Machine-learning estimates, not calculations

We ran ML-estimated r2SCAN+rVV10 on Fm-3m CaF2(111) on R-3 BiI3(0001) and found that its work of separation is 0.2 J/m². We ran ML-estimated r2SCAN+rVV10 on Pnma NiSi(111) on Fm-3m Li2Se(110) (remark: this method failed a lab check: work of separation) and found that its work of separation is 1.3 J/m². When the NaH (100)/CaMg2N2 (10-11) interface is calculated with ML-estimated r2SCAN+rVV10, the work of separation is 0.9 J/m². When P63/mmc Nb4AlC3(0001) on P42/mnm TaO2(110) is calculated with ML-estimated r2SCAN+rVV10, the work of separation is 2.9 J/m². When the SiSe2 (010)/LaSeF (10-10) interface is calculated with ML-estimated r2SCAN+rVV10, the work of separation is 0.3 J/m². When the CuAu3 (110)/Cr3C2 (001) interface is calculated with ML-estimated r2SCAN+rVV10, the work of separation is 3.1 J/m². We ran ML-estimated r2SCAN+rVV10 on I-42d MgSiAs2(110) on I41/amd Mg2NF(101) and found that its work of separation is 1.3 J/m². We ran ML-estimated r2SCAN+rVV10 on Na (110) in contact with polar orthorhombic hafnia-type ZrO2 (110) (remark: this method failed a lab check: a work of adhesion's change between two substrates) and found that its work of separation is 0.8 J/m². We ran ML-estimated r2SCAN+rVV10 on the HoHg (100)/CaWO4 (001) interface (remark: this method failed a lab check: work of separation) and found that its work of separation is 2.4 J/m². We ran ML-estimated r2SCAN+rVV10 on the Ti5Si4 (101)/InGaO3 (10-12) interface (remark: this method failed a lab check: work of separation) and found that its work of separation is 2.7 J/m². When the ZrTe2 (0001)/BaMoO3 (100) interface is calculated with ML-estimated r2SCAN+rVV10, the work of separation is 1 J/m². We ran ML-estimated r2SCAN+rVV10 on P63/mmc PtSn(10-11) on Fm-3m CaSe(100) (remark: this method failed a lab check: work of separation) and found that its work of separation is 1.2 J/m². When the Ni3C (11-23)/K3AuO (110) interface is calculated with ML-estimated r2SCAN+rVV10 (remark: this method failed a lab check: work of separation), the work of separation is 0.7 J/m². We ran ML-estimated r2SCAN+rVV10 on the TaSi2 (10-11)/NiF2 (100) interface (remark: this method failed a lab check: work of separation) and found that its work of separation is 0.9 J/m². We ran ML-estimated r2SCAN+rVV10 on the SrHBr (001)/Hf2N2S (0001) interface and found that its work of separation is 0.3 J/m². We ran ML-estimated r2SCAN+rVV10 on Sr (001) in contact with TiSi-ended Ti5Si3 (0001) (remark: this method has passed no lab check, and failed one on pairs that react) and found that its work of separation is 1.7 J/m². We ran ML-estimated r2SCAN+rVV10 on P63/mmc Cd(10-10) on Fd-3m Si(110) (remark: this method failed a lab check: work of separation) and found that its work of separation is 1.6 J/m². We ran ML-estimated r2SCAN+rVV10 on the LaPt2 (111)/SrTiN2 (001) interface (remark: this method failed a lab check: work of separation) and found that its work of separation is 1.2 J/m². We ran ML-estimated r2SCAN+rVV10 on the InGaO3 (0001)/HoN (100) interface and found that its work of separation is 1.5 J/m². When I4/mmm Y2BiO2(001) on I4/mcm Ba3TiS5(001) is calculated with ML-estimated r2SCAN+rVV10 (remark: this method failed a lab check: work of separation), the work of separation is 1.1 J/m². We ran ML-estimated r2SCAN+rVV10 on P6222 NbGe2(10-10) on Fm-3m VH2(111) and found that its work of separation is 2.1 J/m². We ran ML-estimated r2SCAN+rVV10 on the HgPo (100)/ThGe (100) interface and found that its work of separation is 1.4 J/m². When the V (100)/cubic ZnS (110) interface is calculated with ML-estimated r2SCAN+rVV10 (remark: this method failed a lab check: work of separation), the work of separation is 2.4 J/m². We ran ML-estimated r2SCAN+rVV10 on the V3B2 (201)/ZnCr2O4 (110) interface (remark: this method failed a lab check: work of separation) and found that its work of separation is 3.2 J/m².